Estimates, from a fitted model

Columns: ML-estimated volume per atom V₀ [Å³]; ML-estimated formation enthalpy [eV per atom]; ML-estimated room-temperature thermal conductivity [W/mK]; ML-estimated bulk modulus B [gigapascals]
Na3BaPSiO7 = 13.38, -2.80, 1.23, 66
Eu0.01Sc0.99PS4 = 22.5, -1.10, 3.06, 26.6
Ba3Ta2CuO9 = 13.65, -3.04, 2.54, 139
SrTm6Si7O24 = 12.68, -3.57, 3.18, 143
NaMgBiSeCl4 = 25.9, -1.47, 0.61, 28.2
Na2Zn0.04Cd0.96SnSe4 = 27.2, -0.84, 0.83, 25.8
Cu2Pt8N21 (space group No. 12) = 10.47, 0.37, 24.6, 188
Na2MgH10S1.9Te0.1O13 (space group No. 14) = 9.72, -1.53, 1.21, 33.0
Ca2HfCO6 = 12.24, -3.10, 2.88, 118
Ca2As2O6F (space group No. 227) = 13.04, -2.51, 2.20, 92
RbCoI3 = 36.6, -0.89, 0.67, 14.1
HfSnSi2O8 = 11.61, -2.99, 6.1, 180
YNiAs = 18.12, -1.11, 9.2, 104
Ba3Fe3Sb5 = 28.7, -0.63, 1.55, 46.0
Ba4S4Sn5Fe2 (space group No. 87) = 26.9, -1.13, 0.99, 49.5
Fe1.61Cr0.39O3 = 10.18, -1.83, 7.3, 202
Se0.92S0.08Br4 = 33.5, -0.18, 0.62, 9.3
AgHgOI (space group No. 51) = 24.5, -0.42, 0.58, 31.0
InH5CI1.2N2Cl1.8 = 17.24, -0.49, 0.98, 11.5
Cd2Si2NP3 = 18.64, -0.34, 5.7, 99
Ca2P3I = 25.0, -1.13, 1.67, 42.7
Na5MgZn2Ga2F17 = 12.16, -3.01, 2.07, 62
Cu(SbF6)F = 14.29, -2.19, 2.39, 16.1
Sc6Ni0.3Co0.7Se2 = 20.1, -0.95, 2.00, 79
SiH4C3IN3O3 (space group No. 33) = 14.31, -0.68, 2.14, 10.8
Cd3IrN = 16.80, -0.02, 6.4, 121
Ca3In2Cl2O5 (space group No. 139) = 15.72, -2.61, 3.24, 88
Dy4Si2Se3O7 = 15.16, -3.13, 2.41, 118
Na2SrSnSi2O7F2 = 13.04, -2.93, 1.52, 77
FeAgC4O4 = 16.58, -0.62, 3.38, 31.8
YbGaAs4 = 21.8, -0.60, 2.02, 61
Ca2NiMoO6 = 11.38, -2.51, 2.67, 148